Estimates for ideal, clean interfaces

formula & method & remark & result \\
\hline
Zn(0001) in contact with Sn-ended orthorhombic perovskite-structured SrSnO₃(010) & surrogate r2SCAN+rVV10 & this method failed a lab check: a work of adhesion's change between two substrates & reversible work per unit area to separate the interface into two free surfaces 1.23 J m-2 \\
hexagonal MnSb(101̄0) grown on bct In(101) & surrogate r2SCAN+rVV10 & - & work per unit area to separate the interface into two free surfaces 1.09 J m-2 \\
P63/mmc Ti(0001) on R-3m PtCoO2(11-20) & surrogate r2SCAN+rVV10 & - & work per unit area to separate the interface into two free surfaces 5.16 J m-2 \\
I-4 InPS4(100) on P-3m1 La2O2S(0001) & surrogate r2SCAN+rVV10 & - & work per unit area to separate the interface into two free surfaces 0.28 J m-2 \\
anticotunnite Cs₂S(101) grown on orthorhombic MgGeN₂(100) & surrogate r2SCAN+rVV10 & - & work per unit area to separate the interface into two free surfaces 0.82 J m-2 \\
cubic SrZrO₃(100) grown on tetragonal CdGeAs₂(100) & surrogate r2SCAN+rVV10 & - & work per unit area to separate the interface into two free surfaces 1.19 J m-2 \\
C2/m Nb6C5(110) on Pnma PdSi(101) & surrogate r2SCAN+rVV10 & - & work per unit area to separate the interface into two free surfaces 3 J m-2 \\
B32 LiGa(110) grown on cubic Laves phase YPt₂(110) & surrogate r2SCAN+rVV10 & - & work per unit area to separate the interface into two free surfaces 2.63 J m-2 \\